compound & functional & remark & low-frequency dielectric constant \\
\hline
amorphous Si58Al42 oxynitride with 50% N & ML-DFT (r2SCAN) & a learned potential made the glass & 8.0 \\
silicon magnesium oxynitride glass (Si$_{0.84}$Mg$_{0.16}$O$_{1.705}$N$_{0.09}$) & ML-DFT (r2SCAN) & a learned potential made the glass & 4.89 \\
silicon yttrium aluminum oxynitride glass (Si$_{0.46}$Y$_{0.32}$Al$_{0.22}$O$_{1.346}$N$_{0.256}$) & ML-DFT (r2SCAN) & a learned potential made the glass & 10.2 \\
aluminum tantalum oxynitride glass (Al$_{0.64}$Ta$_{0.36}$O$_{1.399}$N$_{0.307}$) & ML-DFT (r2SCAN) & a learned potential made the glass & 13.1 \\